Machine-learning estimates, not calculations

compound & theory & remark & interfacial work of separation [J m-2] \\
\hline
Pm$\bar{3}$m ScPd$_3$ (100)/P6$_3$mc MoN (10$\bar{1}$0) & ML-r2SCAN+rVV10 & - & 3.7 \\
P$\bar{6}$2m NaO (10$\bar{1}$0)/I$\bar{4}$2d CdSnAs$_2$ (101) & ML-r2SCAN+rVV10 & - & 0.7 \\
Cmcm YGe(001) on Fd-3m HfMo2(100) & ML-r2SCAN+rVV10 & - & 3.2 \\
P4/mbm Nb$_3$Si$_2$ (111)/Fm$\bar{3}$m Co (100) & ML-r2SCAN+rVV10 & - & 4.2 \\
R-3m PdCoO2(01-15) on Fm-3m MgS(100) & ML-r2SCAN+rVV10 & this method failed a lab check: work of separation & 1.6 \\
Pm$\bar{3}$m NdCd (111)/Pm$\bar{3}$m HfRu (100) & ML-r2SCAN+rVV10 & - & 3.5 \\
Pmmn Cu3Sn(001) on Fd-3m SrPd2(100) & ML-r2SCAN+rVV10 & - & 2.4 \\
Fm$\bar{3}$m Co$_2$FeAl (110)/Pm$\bar{3}$m MgAu (110) & ML-r2SCAN+rVV10 & - & 2.9 \\
P$\bar{3}$1c Ti$_3$O (10$\bar{1}$0)/P6$_3$/mmc AuSn (10$\bar{1}$0) & ML-r2SCAN+rVV10 & - & 2.8 \\
Nb(110) on TaN-ended TaN(0001) (ε-TaN structure) & ML-r2SCAN+rVV10 & this method has passed no lab check, and failed one on pairs that react & 4.2 \\
Fd$\bar{3}$m MgCu$_2$ (111)/R$\bar{3}$c Ti$_2$O$_3$ (01$\bar{1}$2) & ML-r2SCAN+rVV10 & - & 1.5 \\
Pm$\bar{3}$m ScPd$_3$ (111)/R$\bar{3}$m Sb$_2$Te$_3$ (0001) & ML-r2SCAN+rVV10 & this method failed a lab check: work of separation & 1.5 \\
Fm$\bar{3}$m Pb (100)/Ibam V$_6$Si$_5$ (010) & ML-r2SCAN+rVV10 & - & 1.8 \\
Fm-3m PtIn2(111) on R-3m RbHoS2(0001) & ML-r2SCAN+rVV10 & this method failed a lab check: work of separation & 0.3 \\
Fm$\bar{3}$m Pt (100)/Pm$\bar{3}$m CuAu$_3$ (110) & ML-r2SCAN+rVV10 & - & 3.5 \\
Fm$\bar{3}$m Co$_2$MnSi (110)/Cmcm KCuO$_2$ (110) & ML-r2SCAN+rVV10 & this method failed a lab check: work of separation & 1 \\
Fm$\bar{3}$m HgF$_2$ (100)/F$\bar{4}$3m ScPdSb (100) & ML-r2SCAN+rVV10 & - & 2.7 \\
Ibam Ti6Ge5(010) on Pm-3m ScPt3(100) & ML-r2SCAN+rVV10 & - & 4 \\
ε-TaN-structured TaN (10$\bar{1}$1)–Pd (111) interface & ML-r2SCAN+rVV10 & this method has passed no lab check, and failed one on pairs that react & 3.6 \\
Cmcm ZrGe$_2$ (021)/Fm$\bar{3}$m NbC (100) & ML-r2SCAN+rVV10 & - & 1.5 \\
Pmc2$_1$ AlGaN$_2$ (100) [wurtzite (11-20)]/Immm RbO (011) & ML-r2SCAN+rVV10 & - & 0.5 \\
Fm-3m Ir(110) on P63/mmc SrCuAs(11-20) & ML-r2SCAN+rVV10 & this method failed a lab check: work of separation & 3 \\
Pbcn FeAl$_3$Si$_2$ (110)/R$\bar{3}$ ZnPdF$_6$ (0001) & ML-r2SCAN+rVV10 & this method failed a lab check: work of separation & 5 \\
P6$_3$/mmc Mg (10$\bar{1}$1)/Cmcm HfSi$_2$ (001) & ML-r2SCAN+rVV10 & - & 2.1 \\